Zr3Au on ZnO(000-1) | ML-r2SCAN meta-GGA | specific interface energy γi: -4.8 J/m²
Ga7In7Pt10Rh8Zr7 (P4/n) | ML-r2SCAN meta-GGA | estimated band gap Eg: 0.0 eV